BaGa2SnRh3 in P-6c2 | ML-r2SCAN | mean linear CTE at room temperature: 11.6 ppm/°C
scandium oxysulphide in No. 194 | ML-r2SCAN | static dielectric constant: 16.2
LiNdSn2 in No. 63 | ML-r2SCAN | enthalpy of formation: -0.65 eV atom⁻¹
R-3m PtCoO2(01-12) on Fm-3m ZrO2(111) | ML-r²SCAN+rVV10 (remark: this method failed a lab check) | work of separation: 1.57 J/m2
Fm-3m NiSi2(110) deposited on Fm-3m BaTe(100) | ML-r²SCAN+rVV10 (remark: this method failed a lab check) | work of separation: 0.60 J/m2
BaSc3O5 in No. 63 | ML-r2SCAN | enthalpy of formation: -3.50 eV atom⁻¹
Im-3m Na(110) deposited on Im-3m Li(111) | ML-r²SCAN+rVV10 (remark: this method failed a lab check) | work of separation: 0.60 J/m2
ZrGa2/InAlAs2(001) | ML-r2SCAN | interface energy: 0.54 J/m2
Y3Lu9Zn2PtAu in No. 123, V_Au^× defect, Au-rich | ML-r2SCAN | ΔE_f: 2.92 eV
elemental ruthenium in No. 194, dilute Sb impurity | ML-r2SCAN | solution enthalpy referenced to the pure solute element: 1.01 eV
Cu2TaNiSe4 in No. 111 | ML-r²SCAN+rVV10 | enthalpy of formation: -0.50 eV atom⁻¹
Hf3AlZn2Rh3 in Cmcm, (010) surface | ML-r2SCAN | work function φ: 4.10 eV
BaFe9Ni15Sn in No. 31 | ML-r2SCAN (remark: without LO-TO splitting) | maximum zone-center phonon frequency (no LO-TO splitting): 334 cm-1
Im-3m Na(110) on P2/c AlNbO4(010) | ML-r²SCAN+rVV10 with HSE06 band edges (remark: this method failed a lab check) | n-type barrier height: 0.47 eV
R-3 NaBiO3(0001) deposited on Fm-3m Ir(110) | ML-r²SCAN+rVV10 (remark: this method failed a lab check) | work of separation: 2.53 J/m2
Dy2AlAgHg2Se7 in No. 82, V_Hg^× defect, Hg-rich | ML-r²SCAN+rVV10 | ΔE_f: 1.69 eV